formula & space group & functional & result \\
\hline
monoclinic TlPHAs3 & Pm & ML-r2SCAN & hole effective mass 0.49 m_e \\
monoclinic Al8Cu3Sn8P20Au & P2_1 & ML-r2SCAN+rVV10 & hole effective mass 0.83 m_e \\
monoclinic Cs2Cu2ThTe4 & C2/m & ML-r2SCAN+rVV10, without spin-orbit coupling, averaged at 300 K, over all directions & avg. mh* 0.71 m_e \\
triclinic LiCoBO3 & P-1 & ML-r2SCAN+U & hole effective mass 10.8 m_e \\
orthorhombic SrRh2O4 & Pnma & ML-r2SCAN & hole effective mass 5.7 m_e \\
Ta(NO3)3·5H2O & C2/c & ML-r2SCAN+rVV10 & hole effective mass 25.6 m_e \\
monoclinic Ba(HSeO3)2 & C2 & ML-r2SCAN+rVV10 & hole effective mass 4.2 m_e \\
triclinic K2MnSi4O10 & P-1 & ML-r2SCAN+U & hole effective mass 27.6 m_e \\
Ca2Cr2O7 & C2/m & ML-r2SCAN+U & hole effective mass 5.6 m_e \\
monoclinic CuSnP2S6 & P2/c & ML-r2SCAN+rVV10 & hole effective mass 1.97 m_e \\
tetragonal MgB2Te4 & I-4 & ML-r2SCAN+rVV10 & hole effective mass 0.62 m_e \\
trigonal Li2TiI6 & P-31m & ML-r2SCAN+rVV10 & hole effective mass 0.91 m_e \\